compound; space group; system; method; remark; result
Fr3RhH6; Fm-3m; (100) surface; ML-RPBE; -; C adsorption energy (RPBE) 4.1 eV
PtGaNbO₆; P4₂nm, #102; (100) face, from the bulk band edges; ML-r²SCAN; -; ionization potential 7.6 eV
C49 ZrSi₂(021)/monoclinic NbSb₂(101̄); -; -; ML-r²SCAN+rVV10; this method failed a lab check; interfacial work of separation 1.3 J m-2
GeHfO₄; R3̄m, #166; -; ML-r²SCAN; -; estimated band gap 4.4 eV
TlGa₄Al₅F₃₀; P1̄, #2; -; ML-HSE; -; estimated band gap 6.2 eV
orthorhombic BaPd(010)/rhombohedral InF₃(112̄0); -; -; ML-r²SCAN+rVV10; this method failed a lab check; interfacial work of separation 2.0 J m-2
Ba₅La₁₅Mg₃I; P6̄2m, #189; -; ML-r²SCAN; -; electron-phonon resistivity at 300 K 231 micro-ohm cm
CaAu₄Ge₂; Cmmm, #65; -; ML-r²SCAN; -; heat of formation -0.3 eV atom⁻¹
Cd(0001) on Y2SiO5(001) (X2 oxyorthosilicate structure); -; -; ML-r²SCAN+rVV10; this method failed a lab check; interfacial work of separation 0.7 J m-2
Zr₂Zn₃Ga₅AgPt₂; Cmm2, #35; -; ML-HSE; -; estimated band gap 0.0 eV
amorphous As29Te41Se30; -; -; an ML model of a learned potential; -; volumetric mass density 5.0 g/cm3
amorphous Si29Se39S14Te18; -; -; ML-r²SCAN+rVV10; a learned potential made the glass; Young's modulus 13 GPa
amorphous Si70Zr30 oxide; -; -; ML-r²SCAN with HSE06's shift; "a learned potential made the glass; this method failed a lab check"; estimated E_Tauc 5.9 eV
RuAl(110)/1L MoS₂ junction; -; -; ML-r²SCAN+rVV10; -; unrelaxed work of separation W_sep 1.6 J m-2
Ca₄Sb₂O; I4/mmm, #139; lithium on the calcium site, in the growth environment that most promotes this defect; ML-r²SCAN+rVV10 with HSE06 band edges; further charges may be stable; defect formation energy at mid-gap 0.0 eV
Ca2InThAs4; P3m1; (10-12) surface; ML-r²SCAN+rVV10; -; surface formation energy 0.9 J m-2
Si₁₋ₓGeₓ (x = 0.9375)/ZnₓMg₁₋ₓSe (x = 0.8125) heterojunction, strained to Ge (110); -; -; ML-HSE06 + spin-orbit coupling; this method failed a lab check; barrier height for holes going from the first layer to the second layer 1.7 eV
CuScO2; R-3m; N on O's site, in the growth that favours it most; ML-r²SCAN with HSE06 band edges; further charges may be stable; defect formation energy at mid-gap 3.2 eV
HfRhGa; C2/m, #12; -; ML-r²SCAN; -; bulk modulus B0 162 GPa
AlAs₁₋ₓSbₓ (x = 0.1875)/GaAs₁₋ₓPₓ (x = 0.0625) heterojunction, strained to GaAs (001); -; -; ML-HSE06 + spin-orbit coupling; this method failed a lab check; barrier height for holes going from the first layer to the second layer -0.2 eV
ZrVCu₂Ge₄; P4mm, #99; -; ML-r²SCAN; -; Drude plasma frequency 2.6 eV
Rb2SiO3; Cmc21; -; ML-r²SCAN; -; electron effective mass m* 0.5 mₑ
CsPbYI₆; P312, #149; at a temperature of 300 K; ML-r²SCAN+rVV10; -; lattice thermal conductivity κ_pure of isotopically pure material 0.32 W/m-K
TiAg4Zn5; P4/mmm; -; ML-r²SCAN; -; shear modulus G 34 GPa